Values estimated by a neural network (not first-principles results).

AlYRaSeF12 (#4) by ML-r²SCAN → bulk modulus (K) 40 GPa
IrMnHf2Si2 (#115) by ML-r²SCAN → bulk modulus (K) 177 GPa